Rough figures, taken from calculations and perturbed at random

A pair made of a zirconium-site vacancy and a tantalum dopant on a hafnium site (V(Zr)–Ta(Hf)) in HZO (Pc) (atomically ordered alloy) was studied in approximate hybrid DFT (HSE06) (remark: Ta_Hf–v_Zr can rearrange into a lower defect), where its ε(-3/-4) − Ev equals 4.89 eV.
Within approximate hybrid DFT (HSE06), a pair made of interstitial oxygen and a hydrogen interstitial defect (O(i)–H(i)) in quartz (silica) (P3221) is found to have an Ec − ε(+1/0) of 5.54 eV.
A pair made of a hydrogen interstitial defect and antisite nitrogen on the oxygen sublattice (H(i)–N(O)) in disilicon dinitride oxide (Cmc21) was studied in approximate hybrid DFT (HSE06), where its Ec − ε(+1/0) equals 6.86 eV.
Within approximate hybrid DFT (HSE06), Sb on Sn's site next to a vacancy of O in rutile SnO2 (P42/mnm) is found to have a binding energy Eb (neutral pair from neutral constituents, energy released on pairing) of 0.77 eV.